These calculated values have been blurred a little, so none is exact

## silicon, Te in place of one Si atom beside Se substituting for Si
approximate HSE06 results
binding energy (positive if they attract) (Se_Si(0) + Te_Si(+1) → Se_Si–Te_Si(+1)): 1.54 eV

## baddeleyite-type HfO2, S_O-W_Hf pair
approximate HSE06 results
remark: a level of S_O–W_Hf may be missing
charge-conserving binding energy for S_O(0) + W_Hf(-1) → S_O–W_Hf(-1): 1.19 eV

## 4H-SiC (P63mc), C at a site normally held by Si with the O-on-C substitution as its nearest neighbour
approximate HSE06 results
charge-neutral pair binding energy: 2.65 eV

## α-Al2O3, Ti_Al substitution beside magnesium substituting for aluminum
approximate HSE06 results
binding energy of the 0 complex: 0.48 eV